Crystal	Space group	Theory	E_CB2 − E_CB1 [eV]
LiAgS	Cmme	ML-r²SCAN+rVV10	0.43
RbSnClF2	Cm, No. 8	ML-r²SCAN+rVV10	0.81
Pb2CdSe2Br2	C2, No. 5	ML-r²SCAN+rVV10	0.62
CaBi2ZrO6	R3, No. 146	ML-r2SCAN	0.51
AcGa(BO3)2	R-3, No. 148	ML-r2SCAN	1.10
FeH17C17S6N12	Fm-3m	ML-r²SCAN+rVV10	0.27
RbScW2O8	P-3m1, No. 164	ML-r2SCAN	0.04
LiHgTlF6	P42nm, No. 102	ML-r2SCAN	1.15
Lu2Bi2TeSe8	P21/m, No. 11	ML-r²SCAN+rVV10	0.12
Mg2PSe	Cmmm, No. 65	ML-r2SCAN	0.76
AgAs7	P21/c, No. 14	ML-r2SCAN	0.13
AgTlHVO3	C2, No. 5	ML-r²SCAN+rVV10	0.28
Na3Cd2AuO6	Pm, No. 6	ML-r2SCAN	0.81
CsBeInF4	P21/m	ML-r²SCAN+rVV10	0.66
Ca2B2PH8Cl	P-1, No. 2	ML-r2SCAN	0.25
Rb6BaSi8O20	P4/mbm, No. 127	ML-r2SCAN	0.80
BiICl2	C2/m	ML-r²SCAN+rVV10	0.32
SrCdAsH	P3m1	ML-r2SCAN	1.02
Dy9AsH18C7N2	P3m1	ML-r²SCAN+rVV10	0.35
ordered Zr0.9375Ti0.0625O2	P1, No. 1	ML-r2SCAN	0.06
RbBr2CuS4	Cmcm, No. 63	ML-r2SCAN	0.03
InScWO6	P-31c, No. 163	ML-r2SCAN	0.07
GaSc2N3	Cc	ML-r2SCAN	0.41
C13H15Cl2NO3Ta	R3c, No. 161	ML-r²SCAN+rVV10	0.02
C6H6Br4Se2	P-1	ML-r²SCAN+rVV10	0.25
Cs2AgBF6	Fm-3m, No. 225	ML-r2SCAN	3.03
Tl2PdSe8	I41/acd, No. 142	ML-r²SCAN+rVV10	0.12
LiInH5	I41/a	ML-r²SCAN+rVV10	0.54
RbGeBr3	I4/mcm, No. 140	ML-r²SCAN+rVV10	0.00
RbTiSeO2	P-1, No. 2	ML-r²SCAN+rVV10	0.53
Sr(AsF6)(BF4)	Pnma	ML-r2SCAN	0.18
K7RbI10Br	I4/m, No. 87	ML-r²SCAN+rVV10	2.70